According to ML-r2SCAN, the (100) surface plane of Mg₂MnNb₂O₈ (magnesium manganese niobium oxide) in C2/c has a VBM depth below vacuum of 4.20 eV.
According to ML-r²SCAN+rVV10, a (101̄0)-oriented thallium tin trichloride surface in R3̄ has a VBM depth below vacuum of 6.18 eV.
At the ML-r2SCAN level, the (101) surface plane of Ba₂MnSn₂O₇ (barium manganese tin oxide) in P4̄2₁m shows a VBM depth below vacuum of 3.61 eV.
According to ML-r2SCAN, a (111̄)-oriented Sr₂LaTaTi₇O₂₀ surface in P1̄ has a VBM depth below vacuum of 6.84 eV.
According to ML-r2SCAN, a (112)-oriented AgAl₂SbTe₂ surface in I4̄m2 has a VBM depth below vacuum of 5.22 eV.
At the ML-r2SCAN level, a (110)-oriented potassium disilicate surface in Pbcn shows a VBM depth below vacuum of 4.52 eV.
According to ML-r2SCAN, a (011)-oriented Ca₉Fe₃TcAuO₁₇ surface in Pc has a VBM depth below vacuum of 3.59 eV.
At the ML-r²SCAN+U+rVV10 level, the (100) surface of Rb3TlF6 in I4/mmm shows a VBM depth below vacuum of 6.72 eV.
According to ML-r2SCAN, a (101̄0)-oriented cuprous aluminate surface in P6₃/mmc has a VBM depth below vacuum of 4.86 eV.
According to ML-r²SCAN+U, the (010) surface plane of RbMgO₂ (rubidium magnesium oxide) in Cmcm has a VBM depth below vacuum of 2.82 eV.
According to ML-r2SCAN, the (121) surface of BeTl2O4 in Pnma has a VBM depth below vacuum of 6.62 eV.
At the ML-r²SCAN+U level, the (111) surface plane of ZnCrCl₅ (zinc chromium chloride) in C2/c shows a VBM depth below vacuum of 7.45 eV.
According to ML-r²SCAN+rVV10, a (112̄0)-oriented Be₃AlAsTe₃ surface in P3m1 has a VBM depth below vacuum of 5.46 eV.
At the ML-r2SCAN level, the (101̄) surface plane of Ac₂Te₃ (actinium telluride) in C2/c shows a VBM depth below vacuum of 5.20 eV.
At the ML-r2SCAN level, the (100) surface plane of AcCoO₃ (actinium cobalt oxide) in C2/c shows a VBM depth below vacuum of 4.70 eV.
At the ML-r²SCAN+rVV10 level, the (112) surface plane of Cs₈PdBr₆ (cesium palladium bromide) in I4/mmm shows a VBM depth below vacuum of 2.53 eV.
At the ML-r2SCAN level, the (100) surface of Li2ScInO4 in I-4m2 shows a VBM depth below vacuum of 5.42 eV.
According to ML-r2SCAN, the (110) surface plane of Sr₂YCoO₅ (strontium yttrium cobalt oxide) in Pbcm has a VBM depth below vacuum of 3.66 eV.
At the ML-r2SCAN level, the (010) surface of MgAl3As3S in Pmn21 shows a VBM depth below vacuum of 5.30 eV.
At the ML-r²SCAN+rVV10 level, a (111)-oriented Cs₄HBrCl₂ surface in P2/m shows a VBM depth below vacuum of 4.05 eV.
At the ML-r²SCAN+rVV10 level, the (100) surface plane of Na₂OsO₅ (sodium osmium oxide) in P2₁/c shows a VBM depth below vacuum of 6.17 eV.
At the ML-r2SCAN level, a (010)-oriented AgSn₂AsS₄ surface in Pmn2₁ shows a VBM depth below vacuum of 5.29 eV.
According to ML-r2SCAN, the (110) surface plane of Ba₂SnAs₄ (barium tin arsenide) in I4̄2d has a VBM depth below vacuum of 3.84 eV.
According to ML-r²SCAN+rVV10, a (011)-oriented Dy₂TeS₂ surface in Immm (remark: 4f levels left out) has a VBM depth below vacuum of 5.95 eV.